Learned estimates of DFT results for real and hypothetical materials:

Q: What does ML-r2SCAN give for SrY₂MgGa₄Ni₄ (P4/mmm)?
A: The ε2 at 1.25 eV excluding the intraband (Drude) term is 22.

Task: estimate the ML-r2SCAN with spin–orbit coupling result for BaScSnWO5N (Cm).
Answer: valence-band spin splitting Δv 3.7 meV

Task: estimate the ML-r2SCAN result for Ba4CaAl5Sn (P-3).
Answer: unscreened Drude plasma energy 2.0 eV

Q: What does ML-r2SCAN give for Fe₄ZrO₈ (C2/m)?
A: The frequency of the most intense IR-active phonon is 411 cm^-1.

Q: What does ML-r2SCAN give for Ca₂HfSnO₆ (R3)?
A: The Fröhlich coupling constant α for holes is 5.

Q: What does ML-HSE06 give for a B dopant on a Se site in BiRhSe (P2₁3) (remark: further charges may be stable)?
A: The (0/-1) CTL below the CBM is 0.5 eV.

Q: What does ML-r2SCAN give for CaInGa (C2/m)?
A: The unscreened Drude plasma energy is 3.5 eV.

Task: estimate the ML-r2SCAN with spin–orbit coupling result for Rb₂LiAgSe₂ (Ibam).
Answer: bandgap (r2SCAN, SOC included) 1.8 eV

Q: What does ML-r2SCAN with spin–orbit coupling give for Ca₂As₇I (Pbam)?
A: The valence-band spin splitting Δv is 0.0 meV.

Task: estimate the ML-r2SCAN result for Fe4Ag9Ir2Au12 (C2/m).
Answer: electronic density of states at the Fermi level N(EF) 0.38 per eV per atom

Task: estimate the ML-r2SCAN result for MgPdO3 (R-3) (at 300 K).
Answer: κ_lat (grain size 100 nm) 13 W/mK

Task: estimate the ML-r2SCAN+rVV10 result for LaPr2Ga9Sn3S21 (P21/c).
Answer: ⟨ωph⟩ 204 cm^-1